Estimates for ideal, clean interfaces

Within surrogate r2SCAN+rVV10, Co(0001) on VN(110) (rock salt structure) (remark: this method has passed no lab check, and failed one on pairs that react) is found to have an ideal work of separation of 3.73 J m-2.
Within surrogate r2SCAN+rVV10, BiO2(100)/Ba2MgWO6(111) is found to have an ideal work of separation of 1.52 J m-2.
TbHg(100)/Mo2B(101) was studied in surrogate r2SCAN+rVV10, where its ideal work of separation equals 3.76 J m-2.
Mn2Au(110)/K(110) was studied in surrogate r2SCAN+rVV10, where its ideal work of separation equals 0.88 J m-2.
Os(0001)/PbTe(111) was studied in surrogate r2SCAN+rVV10 (remark: this method failed a lab check: work of separation), where its ideal work of separation equals 1.1 J m-2.
IrO2(110)/TlF(001) was studied in surrogate r2SCAN+rVV10 (remark: this method failed a lab check: work of separation), where its ideal work of separation equals 1.01 J m-2.
Within surrogate r2SCAN+rVV10, Pnma CuSbS2(001) on C2/c GdNbO4(010) is found to have an ideal work of separation of 0.32 J m-2.
Within surrogate r2SCAN+rVV10, RbI(100)/AgBr(100) is found to have an ideal work of separation of 0.33 J m-2.
Within surrogate r2SCAN+rVV10, Fm-3m TbTe(100) on P42/mnm MgF2(100) (remark: this method failed a lab check: work of separation) is found to have an ideal work of separation of 0.51 J m-2.
Within surrogate r2SCAN+rVV10, Co2FeAl(110)/InTe(100) is found to have an ideal work of separation of 1.56 J m-2.
Within surrogate r2SCAN+rVV10, InP(111)A/BaCu2Se2(101) is found to have an ideal work of separation of 1.32 J m-2.
Bi2Al4O9(100)/Cu3TaSe4(110) was studied in surrogate r2SCAN+rVV10, where its ideal work of separation equals 1.23 J m-2.
Au(111)/rutile-type MgF2(101) was studied in surrogate r2SCAN+rVV10 (remark: this method failed a lab check: a work of adhesion's change between two substrates), where its ideal work of separation equals 0.46 J m-2.
Fm-3m Co(110) on R-3m RbLaS2(10-14) was studied in surrogate r2SCAN+rVV10 (remark: this method failed a lab check: work of separation), where its ideal work of separation equals 1.13 J m-2.
Fm-3m Pd(111) on P63/mmc MoTe2(0001) was studied in surrogate r2SCAN+rVV10 (remark: this method failed a lab check: work of separation), where its ideal work of separation equals 1.59 J m-2.
Within surrogate r2SCAN+rVV10, ZrAl3(001)/PrOI(001) (remark: this method failed a lab check: work of separation) is found to have an ideal work of separation of 0.48 J m-2.